Estimates, from a fitted model

ML-estimated refractive index:
Fe4 Gd1 O15 P3 2.0
BaBiO2(BrO3) 1.9
Cl6 Rb2 S1 2.0
Cs2Zn3S4O12 1.6
Zn0.986Ta0.151Te0.604Sb0.259 3.3
Hg2 O4 Si1 [Pnma] 2.0
Zn2Mg(AsO4)2 1.7
RbNaSO4 1.5
Be2 Co1 F2 K1 O3 1.6
La1 O9 Y5 1.9
SrNi2O4 2.5
NaFePHO5 1.8
Li2Ge2S3O12 1.6
Hg1 La2 S4 2.7
Mg1.3Zn0.7O2 1.8
Cs2Sr3Eu5C6S22 2.1